Machine-learning estimates for known or invented materials (not first-principles results):

cubic CaLa₂YAl₄ [Fm-3m] by ML-DFT-LDA -> bulk modulus B_0 58 GPa
monoclinic SiAs₄O₁₂ [P2₁], (001) surface by an ML model of the study of adsorption in HSE06+D4 (starting from r2SCAN's structures) -> energy of adsorption of NH₃ from the D4-corrected HSE06 hybrid functional -1.81 eV
cubic NpNb₃Sc₄O₁₂ [Im-3], (100) surface by an ML model of the study of adsorption in HSE06+D4 (starting from r2SCAN's structures) -> O adsorption energy (HSE06+D4) -1.62 eV
tetragonal PdO [P4₂/mmc] by ML-DFT (r2SCAN) -> predicted energy band gap 0.00 eV